compound & symmetry & case & theory & remark & result \\
\hline
amorphous 75.8ZrO2-24.2La2O3 (mol%) & - & - & ML-r2SCAN+rVV10 & a learned potential made the glass & material density 5.79 g cm⁻³ \\
CaZn2Bi(001) surface & Pmma & - & ML-r²SCAN & - & work function 3.52 eV \\
amorphous W30Te70 & - & - & ML-r2SCAN+rVV10 & a learned potential made the glass & formation energy per atom -0.04 eV per atom \\
RuNb3C & Pm-3m & neutral C vacancy, C-rich & ML-r²SCAN & - & ΔE_f 1.58 eV \\
TaW3Mo4 & R-3 & - & ML-r²SCAN & - & formation energy per atom -0.06 eV per atom \\
Sc3GaO4 & P3 & - & ML-HSE06 & - & estimated bandgap energy 0.00 eV \\
Th2Fe2Au(201) surface & P4/mbm & - & ML-BEEF-vdW, on RPBE's structures & - & E_ads of CO (BEEF-vdW) -1.92 eV \\
Na3Ge3TaTi2O14 & P321 & - & ML-r²SCAN & - & ε_∞ (r2SCAN) 3.66 \\
Pa3Ta4V5Si3(0001) surface & P63/mmc & - & ML-RPBE & - & COOH adsorption energy (RPBE) -2.18 eV \\
Ni2Pt2InAl & P-6m2 & - & ML-r²SCAN & - & estimated bandgap energy 0.00 eV \\
Zr14Si9Ge5 & P21/m & - & ML-r²SCAN & - & room-temperature resistivity 37.0 μΩ-cm \\
zinc orthovanadate & R-3m & - & ML-r²SCAN & - & ε_∞ (r2SCAN) 4.63 \\
K2Zn(RuO3)2·4H2O & P21/c & - & ML-r2SCAN+U+rVV10 & - & K_0 47.3 GPa \\
LiGaSn & F-43m & - & ML-r2SCAN+rVV10 & - & K_0 51.0 GPa \\
Ca6N3I2Br & P-3m1 & - & ML-r²SCAN & - & lattice contribution to the thermal conductivity at 300 K (directional average, single isotope per element, r2SCAN + BTE) 3.9 W m⁻¹ K⁻¹ \\
KCeAgS3 & Cmcm & - & ML-r2SCAN+rVV10 & - & estimated bandgap energy 0.99 eV \\